Estimates for ideal, clean interfaces

tetragonal Ni₃P(110) deposited on δ-TaNi₃(001); ML-predicted r2SCAN+rVV10; work of separation: 3.53 J/m²
F-43m GaSb(100) on F-43m BeSe(110); ML-predicted r2SCAN+rVV10; work of separation: 0.27 J/m²
hexagonal Sr(101̄0) deposited on tetragonal Nb₃B₂(111); ML-predicted r2SCAN+rVV10; work of separation: 2.25 J/m²
Tl(0001) on Li3PO4(010) (lithiophosphate structure); ML-predicted r2SCAN+rVV10 (remark: this method failed a lab check: a work of adhesion's change between two substrates); work of separation: 0.36 J/m²
monoclinic Nb₂Se₃(101̄) deposited on tetragonal Mo₃B₂(201); ML-predicted r2SCAN+rVV10; work of separation: 1.51 J/m²
tetragonal PtS(101) deposited on cubic Rb₂O(110); ML-predicted r2SCAN+rVV10; work of separation: 1.09 J/m²
face-centered cubic Al(110) deposited on orthorhombic BiInO₃(100); ML-predicted r2SCAN+rVV10 (remark: this method failed a lab check: work of separation); work of separation: 1.83 J/m²
cubic V₃Sn(100) deposited on trigonal Pr₂O₂S(0001); ML-predicted r2SCAN+rVV10 (remark: this method failed a lab check: work of separation); work of separation: 1.67 J/m²